Rough figures, taken from calculations and perturbed at random

{"formula": "polar orthorhombic HfO2", "sg": "Pca21", "case": "C on O's site next to Ta on Hf's site", "xc": "approximate HSE06", "remark": "some electrons of C_O–Ta_Hf(-7) may be the host's own; C_O–Ta_Hf(-7) may not be converged; some electrons of Ta_Hf(-5) may be the host's own; Ta_Hf(-5) may not be converged", "stabilization energy of the pair in C_O(-2) + Ta_Hf(-5) → C_O–Ta_Hf(-7) [eV]": -0.86}
{"formula": "4H-SiC", "case": "O on C's site next to Ti on Si's site", "xc": "approximate HSE06", "ε(+1/0) referenced to the valence band edge [eV]": 1.39}
{"formula": "InP", "sg": "F-43m", "case": "interstitial Al diffusion, zinc-blende, charge +1", "xc": "approximate HSE06", "rate-limiting migration barrier (in all three dimensions) [eV]": 1.37}
{"formula": "wurtzite BeO", "case": "mobile interstitial La, q = +3", "xc": "approximate r2SCAN", "migration enthalpy (in all three dimensions) [eV]": 2.21}
{"formula": "wurtzite GaN", "case": "substitutional carbon on the gallium sublattice next to carbon at a gallium site", "xc": "approximate HSE06", "+1/0 level, VBM-referenced [eV]": 2.01}
{"formula": "monoclinic ZrO2", "case": "nearest-neighbour configuration of one Ta atom in place of a host Zr atom and the Si_Zr substitutional defect", "xc": "approximate HSE06", "association energy for Si_Zr(+1) + Ta_Zr(+1) → Si_Zr–Ta_Zr(+2) [eV]": -0.42}
{"formula": "zinc-blende CdTe", "case": "substitutional bromine on the tellurium sublattice next to a vacant cadmium site", "xc": "approximate HSE06", "fixed-charge binding energy (q = +1) [eV]": 0.45}
{"formula": "gold", "case": "vacancy-mediated vanadium diffusion on the Au sublattice", "xc": "approximate r2SCAN meta-GGA", "migration barrier (in all three dimensions) [eV]": 1.14}
{"formula": "rhombohedral LaAlO3", "case": "empty La lattice site with H at an interstitial site as its nearest neighbour", "xc": "approximate HSE06", "binding energy evaluated at the conduction band's bottom [eV]": -0.37}
{"formula": "hexagonal La2O3", "sg": "P-3m1", "case": "O_i-O_i pair", "xc": "approximate HSE06", "complex binding energy, O_i(-2) + O_i(-2) → O_i–O_i(-4) [eV]": 0.23}
{"formula": "diamond cubic Si", "sg": "Fd-3m", "case": "1NN complex of one P atom in place of a host Si atom with Au occupying one Si site", "xc": "approximate HSE06", "binding energy (attraction positive) for Au_Si(0) + P_Si(+1) → Au_Si–P_Si(+1) [eV]": 0.42}
{"formula": "β-Ga2O3", "case": "substitutional S on the O site directly beside substitutional Cl on the O site", "xc": "approximate HSE06", "binding energy (attraction positive) for Cl_O(+1) + S_O(+2) → Cl_O–S_O(+3) [eV]": -0.45}
{"formula": "Al2O3", "case": "Pd_i(+2), θ-phase", "xc": "approximate HSE06", "activation energy for migration (along [0 1 0]) [eV]": 1.03}
{"formula": "HfZrO4", "sg": "Pc", "case": "C_O-Si_Hf complex, an ordered alloy", "xc": "approximate HSE06", "transition level below conduction band (+1/-2) [eV]": 1.72}
{"formula": "rock-salt MgO", "case": "Sc_Mg substitutional defect adjacent to the Mg monovacancy", "xc": "approximate HSE06", "+2/+1 thermodynamic level (from VBM) [eV]": -0.06}
{"formula": "HfSiO4", "sg": "I41/amd", "case": "Ta(i)^+2, zircon-type, unpaired electrons: 1", "xc": "approximate r2SCAN", "diffusion barrier (along [0 0 1]) [eV]": 0.55}
{"formula": "cubic diamond (C)", "case": "Be on C's site next to Sn on C's site", "xc": "approximate HSE06", "binding energy (positive if they attract) (between neutral defects) [eV]": 5.83}
{"formula": "germanium", "case": "first-neighbour pair formed by a single O interstitial and the S-on-Ge substitution", "xc": "approximate HSE06", "thermodynamic charge transition level (+1/0) from the valence band [eV]": 0.77}
{"formula": "wurtzite AlN", "case": "Ca on Al's site next to Zr on Al's site", "xc": "approximate HSE06", "location of ε(+1/0) above the valence band edge [eV]": -0.19}
{"formula": "garnet Y3Al5O12", "case": "La interstitial in charge state +3", "xc": "approximate r2SCAN", "remark": "r2SCAN's barrier changed by -0.34 eV from the smaller supercell to the larger, so it may not be converged in the cell's size; In r2SCAN a form with the displaced host atom further from the guest, or the host further rearranged, lies up to 0.4 eV below the lowest compact form", "rate-limiting migration barrier (in all three dimensions) [eV]": 1.87}
{"formula": "h-BN", "sg": "P63/mmc", "case": "C substituting for N", "xc": "approximate HSE06", "(+1/0) level measured from the valence band maximum [eV]": 0.11}
{"formula": "zinc-blende AlAs", "case": "oxygen in place of one arsenic atom", "xc": "approximate HSE06", "+1/0 transition level relative to the CBM (downward) [eV]": 0.99}
{"formula": "tetragonal SrTiO3", "sg": "I4/mcm", "case": "La_Sr-H_i complex", "xc": "approximate HSE06", "remark": "sensitive to the host's soft mode; the perfect host can distort, which the reference lacks", "binding energy in the neutral charge state [eV]": -0.24}
{"formula": "orthorhombic Si2N2O", "case": "V_N-H_i pair", "xc": "approximate HSE06", "remark": "v_N–H_i(+4) may not be converged; v_N–H_i can rearrange into a lower defect; at or just beyond a band edge in HSE06", "energy of the +4/+2 transition above the valence band top [eV]": -0.4}
{"formula": "α-quartz SiO2", "case": "complex of a single Sn atom replacing Si and interstitial F at nearest-neighbour separation", "xc": "approximate HSE06", "remark": "Sn_Si–F_i can rearrange into a lower defect; F_i can rearrange into a lower defect", "binding energy (positive if they attract) (between neutral defects) [eV]": 0.64}
{"formula": "bixbyite In2O3", "case": "Fe substituting In and migrating via a In vacancy carrying total charge -3, unpaired electrons: 5", "xc": "approximate HSE06", "energy barrier for diffusion (excluding formation) (in all three dimensions) [eV]": 2.27}
{"formula": "zinc-blende GaP", "case": "Zn_Ga-V_P pair", "xc": "approximate HSE06", "remark": "v_P can rearrange into a lower defect", "binding energy of the pair in charge state -1 [eV]": 0.67}
{"formula": "orthorhombic NiSi", "case": "B_Si–V_Si pair", "xc": "approximate r2SCAN", "rate-limiting migration barrier (along [0 1 0]) [eV]": 0.68}
{"formula": "zinc-blende SiGe", "sg": "F-43m", "case": "1NN complex of the Ge monovacancy with one H atom in an interstitial position, an ordered alloy", "xc": "approximate HSE06", "remark": "v_Ge–H_i(+1) can rearrange into a lower defect; v_Ge–H_i(0) can rearrange into a lower defect; at or just beyond a band edge in HSE06", "+1/0 charge-state transition energy above the VBM [eV]": -0.19}
{"formula": "InGaZnO4", "sg": "P2/m", "case": "Ga on Zn's site next to a vacancy of O, an ordered alloy", "xc": "approximate HSE06", "neutral-state association energy [eV]": -0.35}
{"formula": "ZnSe", "sg": "F-43m", "case": "diffusing Ru interstitials carrying total charge +2, zinc-blende", "xc": "approximate r2SCAN", "remark": "The program warned of excitonic_instability at the lowest form or on the highest hop, so an electronic state may not be the lowest; At the highest saddle the closed shell isn't the lowest electronic state; If the spin changes on the way, to 2 unpaired electrons, the barrier in r2SCAN in the smaller cell could be as low as 1.50 eV; If the spin changes on the way, to 4 unpaired electrons, the barrier in r2SCAN could be as low as 1.34 eV", "migration barrier (in all three dimensions) [eV]": 2.34}
{"formula": "ZnTe", "sg": "F-43m", "case": "As migration by the vacancy mechanism, zinc-blende, on Te's site, paired with a vacancy of Te, charge +1", "xc": "approximate HSE06", "migration barrier (in all three dimensions) [eV]": 2.5}